ML estimates (not simulated directly):

amorphous ScSiTaON (18.4 at.% Sc, 11.1 at.% Si, 8.8 at.% Ta, 40.6 at.% O and 20.9 at.% N) | ML-r2SCAN (remark: a learned potential made the glass) | ΔE$_f$: -2.55 eV/atom
amorphous Se62Al23Ti15 oxide | ML-r2SCAN (remark: a learned potential made the glass) | ΔE$_f$: -2.06 eV/atom
amorphous Sb92Y8 oxide | ML-r2SCAN (remark: a learned potential made the glass) | ΔE$_f$: -1.88 eV/atom
amorphous lanthanum silicon yttrium oxide (La$_{0.49}$Si$_{0.41}$Y$_{0.1}$O$_{1.705}$) | ML-r2SCAN (remark: a learned potential made the glass) | ΔE$_f$: -3.45 eV/atom
amorphous Si94Ti6 oxynitride with 21% N | ML-r2SCAN (remark: a learned potential made the glass) | ΔE$_f$: -2.45 eV/atom
amorphous Sb44Y44Sc12 oxide | ML-r2SCAN (remark: a learned potential made the glass) | ΔE$_f$: -2.79 eV/atom
amorphous Ga-As-Sb (24 at.% As and 6 at.% Sb, balance Ga) | ML-r2SCAN+D3 (remark: a learned potential made the glass) | ΔE$_f$: -0.38 eV/atom
amorphous Se-Sc-Te-Sb (26 at.% Sc, 23 at.% Te and 16 at.% Sb, balance Se) | ML-r2SCAN+D3 (remark: a learned potential made the glass) | ΔE$_f$: -0.72 eV/atom
amorphous Sb21Si6S73 | ML-r2SCAN+D3 (remark: a learned potential made the glass) | ΔE$_f$: -0.17 eV/atom
amorphous Mg56Al44 oxide | ML-r2SCAN (remark: a learned potential made the glass) | ΔE$_f$: -2.95 eV/atom
amorphous SiMgSrON (30.4 at.% Si, 3.9 at.% Mg, 1.4 at.% Sr, 60.4 at.% O and 3.9 at.% N) | ML-r2SCAN (remark: a learned potential made the glass) | ΔE$_f$: -2.79 eV/atom
amorphous strontium silicon yttrium oxide (Sr$_{0.7}$Si$_{0.25}$Y$_{0.05}$O$_{1.275}$) | ML-r2SCAN (remark: a learned potential made the glass) | ΔE$_f$: -3.15 eV/atom